| Formula | Symmetry | Theory | Maximum e_31,f [C/m²] |
|---|---|---|---|
| Gd3Nd13O24 | C2 | ML-r²SCAN and HSE06 | 0.0239 |
| Rb2SnO2 | P212121 | ML-r2SCAN meta-GGA | 0.120 |
| FeMoO3 | R3 | ML-r²SCAN+U and HSE06 | 0.95 |
| RaLaF5 | P31c | ML-r2SCAN meta-GGA | 0.73 |
| ZnCdSiS4 | I-4 | ML-r²SCAN and PBEsol+U | 0.279 |
| RaSb | P-6m2 | ML-r²SCAN+rVV10 and r²SCAN | 0.115 |
| Ba3BO7Pa | P6_3mc | ML-r2SCAN meta-GGA | 0.39 |
| SrSi3Pb4O12 | P2_1 | ML-r²SCAN+U and HSE06 | 0.38 |
| W2InMn2ScO12 | C2 | ML-r²SCAN+U and HSE06 | 0.86 |
| LaGeAlO5 | P3m1 | ML-r2SCAN meta-GGA | 0.67 |
| MoOS | P6_3mc | ML-r²SCAN+rVV10 and r²SCAN | 0.351 |
| YSeS | P21 | ML-r²SCAN+rVV10 and r²SCAN | 0.46 |